Estimates, from a fitted model

# ML-estimated Debye temperature [kelvin]; ML-estimated melting temperature T_m [kelvins]; ML-estimated volume per atom [Å³ per atom]
In₄Ir₃Ce₂ 203 1560 21.3
Ir₀.₉Pt₀.₁S₂ (P3̄m1, trigonal) 280 1554 17.14
Mg2Pd 303 1085 18.45
VTaMn (Im3̄m, cubic) 355 2002 14.53
ErGe2Rh2 310 1862 17.06
AgH₈N₂Br₆ 165 406 16.70
YbSiPt 234 1859 18.15
CoSrGe₃ 310 1188 19.00
AsPRu0.98Ni0.02 528 1533 15.47
Fe₂Al₁₀La 468 1414 16.65
GdGePd 258 1725 19.62
MnPPd 273 1257 14.46
RuAl₃La 347 1558 19.06
Sr2Pd3C 235 1380 19.34
NaEuFe₄As₄ 259 1335 17.85
Bi₃PtMn 113 814 25.6
SrCo2 237 1192 18.01
Cmcm Cs2Sb2Pd 123 933 39.0
Nb2.1Mn0.9 363 1904 16.13
Cu0.03Nb0.95S2Ta0.05 297 1555 19.33
Ba₂Cu₂CoSe₂O₂ 225 1461 18.38
Ne₀.₉Tb₀.₁ 116 75.4 20.0
NbIr2Si2 297 2079 14.44
Pd₃In₄Te₁₆ (C2/m, monoclinic) 161 860 29.2